Machine-learning estimates, not calculations

Fd-3m Y2Ti2O7(100) on R-3m AgScO2(01-12) by estimated r2SCAN+rVV10 => ideal work of separation (W_sep) 0.93 J/m^2